A fitted model's guesses (not simulated directly):

Compound	Symmetry	System	Method	Ionization potential [eV]
(10-17) Sn7BeLa14Ca6O42 surface	R3	from the bulk band edges	ML-r2SCAN meta-GGA	5.7
zinc sulphide (ZnS)	P63mc	(10-10) face, from the bulk band edges	ML-r2SCAN meta-GGA	6.4
(0 0 1) Hf2GaBeLi3O8 surface	P21212	from the bulk band edges	ML-HSE06 hybrid DFT	7.3
TeSe2O6	P21/c	(10-2) surface, from the bulk band edges	ML-HSE06 hybrid DFT	6.7